# Output of a DFT surrogate for real and hypothetical materials (not calculations)

At the ML-r2SCAN+rVV10 level, a neutral Se vacancy (V_Se) in Y₂HfSe₅ (space group Pnma, no. 62) (selenium-rich environment) shows a formation enthalpy of 3.47 eV. At the ML-r2SCAN+U level, a neutral V vacancy in MnVO5 (space group C2/c) (V-rich) shows a formation enthalpy of 10.74 eV. According to ML-r2SCAN+rVV10, a neutral Pd vacancy (V_Pd) in La₂P₂PdPtS₁₁ (space group Pmc2₁, no. 26) (palladium-rich environment) has a formation enthalpy of 2.16 eV. At the ML-r2SCAN level, a neutral S vacancy in Co8Ac7CrS16 (space group P-4) (S-rich) shows a formation enthalpy of 3.66 eV. According to ML-r2SCAN+rVV10, a neutral Ca vacancy (V_Ca) in Ca₁₆Te₉Se₄S₃ (space group C222, no. 21) (calcium-rich environment) has a formation enthalpy of 5.06 eV. According to ML-r2SCAN+rVV10, a neutral Sb vacancy (V_Sb) in In₈Sb₇P (space group F4̄3m, no. 216) (antimony-rich environment) has a formation enthalpy of 2.37 eV. According to ML-r2SCAN, a neutral Ni vacancy (V_Ni) in nickel oxide (space group P6₃/mmc, no. 194) (nickel-rich environment) has a formation enthalpy of 2.68 eV. At the ML-r2SCAN level, a neutral Rh vacancy in Hf3MnRh2 (space group P4/mmm) (Rh-rich) shows a formation enthalpy of 2.27 eV. At the ML-r2SCAN level, a neutral Bi vacancy (V_Bi) in La₈BiAs₇ (space group F4̄3m, no. 216) (bismuth-rich environment) shows a formation enthalpy of 2.69 eV. At the ML-r2SCAN level, a neutral C vacancy (V_C) in dizirconium carbide (space group P3̄m1, no. 164) (carbon-rich environment) shows a formation enthalpy of 2.59 eV. At the ML-r2SCAN level, a neutral Ir vacancy (V_Ir) in Sc₄Ir₇Ga₆ (space group Im3̄m, no. 229) (iridium-rich environment) shows a formation enthalpy of 1.57 eV. At the ML-r2SCAN level, a neutral Ni vacancy (V_Ni) in CeHfNi₂ (space group C2, no. 5) (nickel-rich environment) shows a formation enthalpy of 1.37 eV. At the ML-r2SCAN level, a neutral Ga vacancy (V_Ga) in Ga₃Si₂ (space group P3̄m1, no. 164) (gallium-rich environment) shows a formation enthalpy of 0.71 eV. According to ML-r2SCAN+rVV10, a neutral Cu vacancy (V_Cu) in CuBi₃ (space group Pnma, no. 62) (copper-rich environment) has a formation enthalpy of 0.10 eV. At the ML-r2SCAN level, a neutral O vacancy (V_O) in BiSbO₂S (space group C2/m, no. 12) (oxygen-rich environment) shows a formation enthalpy of 3.36 eV. At the ML-r2SCAN level, a neutral Tb vacancy (V_Tb) in TbPt₂Be₂ (space group P4/nmm, no. 129) (terbium-rich environment) shows a formation enthalpy of 4.09 eV. At the ML-r2SCAN level, a neutral O vacancy (V_O) in thallium selenite (space group Pnma, no. 62) (oxygen-rich environment) shows a formation enthalpy of 2.16 eV. According to ML-r2SCAN, a neutral Cu vacancy (V_Cu) in Cu₂SbGaSe₄ (space group Pmn2₁, no. 31) (copper-rich environment) has a formation enthalpy of 0.08 eV. At the ML-r2SCAN level, a neutral S vacancy (V_S) in Ac₉Ti₁₅Co₃PtS₃₂O₁₈ (space group C2/c, no. 15) (sulfur-rich environment) shows a formation enthalpy of 0.77 eV. According to ML-r2SCAN, a neutral Ti vacancy in TiAl2 (space group P6222) (Ti-rich) has a formation enthalpy of 2.59 eV. At the ML-r2SCAN level, a neutral Ir vacancy (V_Ir) in NaIr₄S₈ (space group R3̄m, no. 166) (iridium-rich environment) shows a formation enthalpy of 1.86 eV. According to ML-r2SCAN+rVV10, a neutral Bi vacancy (V_Bi) in BiLuO₂ (space group R3̄m, no. 166) (bismuth-rich environment) has a formation enthalpy of 0.58 eV. At the ML-r2SCAN level, a neutral P vacancy (V_P) in BaTa₂(P₂O₇)₃ (space group P2₁/c, no. 14) (phosphorus-rich environment) shows a formation enthalpy of 11.32 eV. According to ML-r2SCAN+rVV10, a neutral Te vacancy in Be5PoTe4 (space group I-4m2) (Te-rich) has a formation enthalpy of 4.42 eV.